| crystal | theory | remark | separation work [J/m²] |
|---|---|---|---|
| Ni(111) on B-ended VB2(0001) (aluminium diboride structure) | ML-r2SCAN+rVV10 | this method failed a lab check | 4.63 |
| Re(0001) on top of CuAl2-structured Ni2B(101) | ML-r2SCAN+rVV10 | this method failed a lab check | 4.94 |
| Ag(111) on top of MnP-structured IrSi(011) | ML-r2SCAN+rVV10 | this method failed a lab check | 2.32 |
| CoAl(110) on Sr-ended SrZrO3(101) (orthorhombic perovskite structure) | ML-r2SCAN+rVV10 | this method failed a lab check | 1.21 |